Formula & Symmetry & Method & v$_{F}$,rms [×10⁵ m/s] \\
\hline
Nb$_{3}$Ni$_{2}$IrAl$_{3}$ & P-62m, #189 & ML-DFT-r2SCAN & 2.7 \\
La$_{2}$In$_{8}$Ga & P4/mmm, #123 & ML-DFT-r2SCAN & 7.2 \\
La$_{6}$Bi$_{2}$Te$_{3}$S & C2/m, #12 & ML-r²SCAN+rVV10 & 4.0 \\
Ca4Y4GaAg14Pd & C2/c & ML-DFT-r2SCAN & 3.9 \\
MgNi$_{15}$Al$_{4}$ & P4/mmm, #123 & ML-DFT-r2SCAN & 3.5 \\
Zr$_{3}$As & P-1, #2 & ML-DFT-r2SCAN & 2.0 \\
RhPtZn$_{6}$ & Pmm2, #25 & ML-DFT-r2SCAN & 7.8 \\
ScTi$_{15}$S$_{32}$ & R-3m, #166 & ML-r²SCAN+rVV10 & 2.7 \\
Sc$_{6}$GeSi$_{2}$S$_{3}$ & C2/m, #12 & ML-DFT-r2SCAN & 5.4 \\
Y6Co5Ge4P6 & Cc & ML-DFT-r2SCAN & 2.2 \\
Nd4Mg3Cu2 & P2/m & ML-DFT-r2SCAN & 2.7 \\
Ce2Hf4Si9B10Pb & Pmmn & ML-DFT-r2SCAN & 4.3 \\
Bi2Sc2B3 & I-42m & ML-DFT-r2SCAN & 5.4 \\
CaAu$_{8}$Si$_{3}$ & P3m1, #156 & ML-DFT-r2SCAN & 5.8 \\
MgAlAs & Cmcm, #63 & ML-DFT-r2SCAN & 5.9 \\
La14NiIn & P4/mmm & ML-DFT-r2SCAN & 2.5 \\